{"compound": "amorphous Si31.7Mg2.4O65.9", "method": "ML-HSE06", "remark": "a learned potential made the glass", "estimated energy gap including band tails [eV]": 6.00}
{"compound": "LaSc0.75In0.25O3/KTa0.25Nb0.75O3 heterojunction (substrate: BaTiO3(001))", "method": "an ML model of a dielectric-dependent hybrid + spin-orbit coupling", "remark": "this method failed a lab check", "ΔE_c (KTa0.25Nb0.75O3 relative to LaSc0.75In0.25O3) [eV]": -3.44}
{"compound": "P63/mmc Mo2GaC(0001) on R-3m NaInSe2(10-14)", "method": "ML-r2SCAN+rVV10 with HSE06 band edges", "remark": "this method failed a lab check", "Schottky barrier Φ_n [eV]": -0.19}
{"compound": "ordered K2Zr0.25Ti0.75TeO6", "space_group": "Fm-3m", "method": "ML-r2SCAN, quasi-harmonic to first order", "r²SCAN orientation-averaged coefficient of linear thermal expansion at 300 K [10⁻⁶/K]": 9.4}
{"compound": "Pd7Se2(001) deposited on MgO(100)", "method": "ML-r2SCAN+rVV10 with HSE06 band edges", "remark": "this method failed a lab check", "Schottky barrier Φ_n [eV]": 3.97}
{"compound": "C9H8MnO6", "space_group": "P2_1", "method": "ML-r2SCAN", "orientation-averaged linear expansion coefficient α(300 K) [10⁻⁶/K]": 16.3}
{"compound": "Sc–GaN(0001) interface", "method": "ML-r2SCAN", "interface energy E_int [J m-2]": -5.31}
{"compound": "Hg0.5Zn0.5S/MgS on GaAs(001)", "method": "ML-HSE06 + spin-orbit coupling", "remark": "this method failed a lab check", "ΔE_v (Hg0.5Zn0.5S relative to MgS) [eV]": 1.28}
{"compound": "rhombohedral LaAlO3(01-12) with a Ge2As2Te5(0001) overlayer", "method": "ML-r2SCAN+rVV10", "remark": "this method failed a lab check", "work of separation W_sep [J m-2]": 0.57}
{"compound": "KNbOBr4", "space_group": "C2", "method": "ML-r2SCAN+rVV10", "estimated band-gap energy [eV]": 2.00}
{"compound": "C13H12Hg2O6La", "space_group": "P-1", "method": "ML-r2SCAN+rVV10", "m_h* [m0]": 6.8}
{"compound": "Al4Mo", "space_group": "Cm", "system": "neutral Al-site vacancy (V_Al), Al-rich regime", "method": "ML-r2SCAN", "E_f [eV]": 1.77}
{"compound": "amorphous Sb4Se57Te39", "method": "ML-r2SCAN+rVV10", "remark": "a learned potential made the glass", "ΔE_f [eV/atom]": 0.09}
{"compound": "VMgF5", "space_group": "C2/c", "system": "V and Mg on each other's sites, charge: 0", "method": "ML-r2SCAN", "formation energy of a pair of neighbouring anti-site defects [eV]": 1.29}
{"compound": "Cu2ZrZn", "space_group": "Fm-3m", "system": "Cu migration by the interstitial mechanism, path: the easiest", "method": "ML-r2SCAN on a learned potential's paths", "migration barrier E_m [eV]": 0.06}
{"compound": "NiAl(110) on Ta-ended tungsten carbide-structured TaN(10−11)", "method": "ML-r2SCAN+rVV10", "remark": "this method failed a lab check", "work of separation W_sep [J m-2]": 3.60}